Approximate values from a learned model for materials that may not exist (not first-principles results)

According to ML-r2SCAN, InPdGa [Pnma] has an interband ε2 at 2 eV of 17.7.
According to ML-r²SCAN+rVV10, C12H11CuOsN3O [P-1] has a hydrostatic pressure coefficient of the energy gap of -16 meV/GPa.
At the ML-r²SCAN+U level, Y7Mn8BiSe8O48 [P-1] shows a largest atomic magnetic moment of 3.45 μ_B.
At the ML-HSE06, of the electrons alone, at long wavelengths level, Mg4Nb2O9 [P321] shows a Δn of 0.060.
According to ML-r2SCAN, Na3Mg4Ta15Ti8Sb6C24 [P3m1] has a density of states at the Fermi level with spin-orbit coupling of 0.258 per eV per atom.
According to ML-r2SCAN, Y3Cu4Au2Si2 [P3121] has an elastic stiffness C11 of 155 GPa.
According to ML-HSE06, Ca3In6PbSe3S16 [Cc] has a Δn of 0.096.
At the ML-r2SCAN level, Al2V6GaSb2Rh11 [P-4m2] shows a solar absorptance at zero transmittance of 41.3 %.
At the ML-r2SCAN level, RaRuO3 [P63/mmc] shows an unscreened plasma energy (minimum over polarisation directions) of 1.10 eV.
At the ML-r²SCAN and HSE06 level, La3NiInSe7 [P63] shows an infrared intensity sum of 3137 km/mol.
According to ML-r²SCAN+U and HSE06, MnAlTaO6 [P42nm] has an infrared intensity sum of 12727 km/mol.
At the ML-r2SCAN level, ScHf2Zn [I4/mmm] shows a DOS at EF of 0.77 per eV per atom.
At the ML-r2SCAN level, Cd3Cu6Si3Te8S4 [Cm] shows a κph,min of 0.550 W/(m K).
According to ML-r2SCAN, Sr2Pd6Sn3 [P-62m] has a lowest plasmon frequency of 10.8 eV.
At the ML-r2SCAN level, Al4Ga3BPd4O24 [P-1] (temp. 300 K) shows a frequency ω at which the normalized cumulative κL reaches 90% of 175 1/cm.
At the ML-r²SCAN+rVV10 level, Ag2MgSiSe4 [I-42m] shows a me*[001] of 0.193 m_0.